Estimates from a network trained on simulations for known or invented materials (not calculations):

Q: What does ML-r2SCAN give for the (111) surface of cubic Ge (Ia-3, #206)?
A: The electron work function is 4.7 eV.

Task: estimate the ML-r2SCAN result for orthorhombic RbBa2GaO4 (Pnma, #62) (temperature: 300).
Answer: average lattice thermal conductivity κL at 300 K without isotope scattering (Boltzmann transport equation, r2SCAN) 1.1 W/m-K